Neural-network predictions for known or invented materials (not first-principles results)

NaLiAuF5 (C2/c, no. 15); ML-r2SCAN+U; bulk modulus 33 GPa
Mg3Mn2N4 (Pmmn, no. 59), (011)-oriented surface; ML-RPBE; adsorption energy of O by RPBE 0.1 eV
amorphous ScO1.09N0.27/4H-SiC interface; ML-r2SCAN with hybrid band edges (remark: a learned potential made the glass; this method failed a lab check); electron barrier 0.2 eV
ScNi2 on Ge(110); ML-r2SCAN with HSE06 band edges (remark: this method failed a lab check); electron barrier 0.4 eV
amorphous SiO2/HfO2 stack with a layer of tin oxide at a cation areal density of 3.6×10¹⁴ cm⁻²; ML-DFT-r2SCAN (remark: a learned potential made the glass; this method failed a lab check; the HfO2 is largely crystalline); threshold shift -0.02 V
Ca2Si7O16 (P-4b2, no. 117), Si on the Ca site (Si_Ca), in the growth that favours it most; ML-r2SCAN with HSE06 band edges (remark: further charges may be stable); formation energy with Fermi level in mid gap 2.8 eV
BiNiO2F (P4mm); ML-r2SCAN+rVV10; bulk modulus 96 GPa
Y9Mg3C2 (P-3m1); ML-DFT-r2SCAN; bulk modulus 52 GPa
Li2MnUSe4 (P2/m, no. 10), neutral U vacancy (V_U), U-rich; ML-r2SCAN+rVV10; formation energy 4.7 eV
Cu2CTe3 (Imm2, no. 44), (105)-oriented surface; ML-BEEF-vdW, on RPBE's structures; adsorption energy of CO by BEEF-vdW -0.6 eV
amorphous Ga50Si50 (2.475 g/cm3); ML-r2SCAN+rVV10 (remark: a learned potential made the glass); formation energy 0.2 eV/atom
KLuZnSe3 (Cmcm); ML-DD-r2SCANH with spin-orbit coupling; predicted band gap 3.6 eV
Zr2Ti2ReN5 (P6mm); ML-DFT-r2SCAN; bulk modulus 281 GPa
crystalline V3ZrN4 on amorphous HfSiO4 with 2 O/nm² between them; ML-DFT-r2SCAN (remark: a learned potential made the glass; this method failed a lab check); effective work function 4.7 eV
Hf8Zr4Mn3Po4N2 (P63mc, no. 186), (10-10)-oriented surface; ML-DFT-r2SCAN; surface energy 1.1 J/m²
HgCd2Se2S (Cmc21), Li on Hg's site, in the growth that favours it most; ML-r2SCAN+rVV10 with HSE06 band edges (remark: further charges may be stable); formation energy with Fermi level in mid gap 0.3 eV